Surrogate-model predictions

formula & symmetry & system & functional & remark & result \\
\hline
monoclinic HfZrO4 & No. 7 & C_O-Li_i complex, ordered mixed crystal & ML-predicted HSE06 & shallow levels aren't counted & (+7/+5) transition level above the valence band 2.35 eV \\
beta-Ga2O3 & No. 12 & In_Ga-Cu_i complex & surrogate HSE06 & shallow levels aren't counted & (+1/-1) transition level above the valence band 4.05 eV \\
h-BN & No. 194 & In_B-Re_B complex & estimated HSE06 & shallow levels aren't counted & (+2/+1) double donor level above the valence band 1.91 eV \\
4H-SiC & P63mc & I on Si's site next to Zr on Si's site & ML-predicted HSE06 & shallow levels aren't counted & (+1/0) donor level above the valence band 2.3 eV \\
sinoite (Si2N2O) & - & Al_Si-Ca_Si complex & surrogate HSE06 & shallow levels aren't counted & (+1/0) donor level above the valence band 0.59 eV \\
InGaZnO4 & P2/m & Ag on Zn's site next to As on In's site, an ordered alloy & surrogate HSE06 & shallow levels aren't counted & (+1/-1) transition level above the valence band 2.8 eV \\
beta-Si3N4 & - & Al_Si-Al_Si complex & ML-predicted HSE06 & shallow levels aren't counted & (0/-1) acceptor level above the valence band 0.67 eV \\
ZB InP & - & Mg_In-C_i complex & estimated HSE06 & shallow levels aren't counted & (+1/0) donor level above the valence band 0.87 eV \\
tetragonal HfSiO4 & No. 141 & W_Si-F_i complex & ML-predicted HSE06 & shallow levels aren't counted & (-2/-3) triple acceptor level above the valence band 6.76 eV \\
wurtzite AlN & - & C_N-La_Al complex & ML-HSE06 & shallow levels aren't counted & (0/-1) acceptor level above the valence band 2.56 eV \\
zircon (ZrSiO4) & - & Ti_Zr-F_i complex & surrogate HSE06 & shallow levels aren't counted & (0/-1) acceptor level above the valence band 1.56 eV \\
monoclinic HfO2 & No. 14 & Ta_Hf-Ti_Hf complex & ML-HSE06 & shallow levels aren't counted & (0/-1) acceptor level above the valence band 4.78 eV \\